Surrogate-model predictions for materials that may not exist (not calculations).

Calculations on the (101) surface of CsMg5In2Sn4Pb12 (P2/m) with ML-r2SCAN yield a r²SCAN adsorption energy of CO of -0.42 eV.
With ML-RPBE, we obtain for the (11-2) intermetallic K2Pt2Sn surface (C2/c, no. 15) an adsorption energy of atomic nitrogen at the GGA-RPBE level of 0.98 eV.
Calculations on the (001) face of Ta6Ni6Te5 (tantalum nickel telluride) (I4/mmm, no. 139) with ML-RPBE yield an adsorption energy of atomic carbon at the GGA-RPBE level of 4.30 eV.
Calculations on the (001) face of HfPdSb (hafnium palladium antimonide) (Pnma, no. 62) with an ML model of the study of adsorption in HSE06 (starting from r2SCAN's structures) yield a ΔE_H* (HSE06) of -0.68 eV.